Machine-learning estimates, not calculations

According to surrogate r2SCAN, diffusion of interstitial oxygen in C54 titanium disilicide (space group Fddd, #70) has a migration barrier of 1.05 eV.

According to ML-predicted HSE06, F on O's site next to Sn on Ge's site in rutile GeO2 (space group P42/mnm) has a binding energy (positive if they attract) (Fermi level at the valence band's top) of -0.04 eV.

At the estimated HSE06 level, the chlorine–chromium complex (Cl_P–Cr_i) in indium(III) phosphide (InP) shows a binding energy (positive if they attract) (Cl_P(+1) + Cr_i(0) → Cl_P–Cr_i(+1)) of 0.5 eV.

At the estimated HSE06 level, the bromine–vacancy complex (Br_O–Vac_O) in bixbyite indium sesquioxide (space group Ia-3, #206) shows a binding energy (positive if they attract) (between neutral defects) of 0.2 eV.